A fitted model's guesses for materials that may not exist.

## La4Mg3Nb [R-3m, #166]
ML-r2SCAN results
phonon-limited resistivity at 300 K: 124 μΩ cm

## As7InO19 [P-6c2, #188], lithium at an interstitial site
an ML model of the study of a defect (r2SCAN, against HSE06's band edges) results
remark: further charges may be stable
defect's formation energy in mid-gap, under the growth that favours it: -0.40 eV

## Na9GaAg6Sn2Au3 [P63/m], (0001) surface
an ML model of the study of adsorption in HSE06 (starting from r2SCAN+rVV10's structures) results
adsorption energy of H by HSE06: -0.13 eV

## (01-15)-oriented CuLuS2 surface [R-3m, #166], from the bulk band edges
ML-r2SCAN results
ionization energy: 5.42 eV

## amorphous O49Y30Mg11Ti10 oxide
ML-r2SCAN+rVV10 results
remark: a learned potential made the glass
density: 4.58 g/cm³

## YF3 [P-3c1], interstitial Y
ML-r2SCAN with HSE06 band edges results
remark: further charges may be stable
transition level above valence band (0/-1): 8.62 eV

## SeTeZn2 [R3m, #160], neutral vacancy on the zinc sublattice, at the Zn-rich extreme
ML-r2SCAN results
defect formation energy: 2.48 eV

## MnSi in contact with ZnO(10-10)
ML-r2SCAN results
interface energy: 2.05 J/m²

## Mn2Ni4Ta3 [P-1, #2]
ML-r2SCAN results
energy of formation: -0.20 eV/atom

## Ge3Mn5 [I4/mcm, #140]
ML-r2SCAN results
plasma frequency: 2.76 eV

## GeIn7Pt3Sc14Sn19 [P4/mbm, #127]
ML-r2SCAN results
predicted band gap: 0.00 eV

## amorphous Zn75Ge16Ag9 oxide
ML-r2SCAN+rVV10 results
remark: a learned potential made the glass
Young's modulus: 82 GPa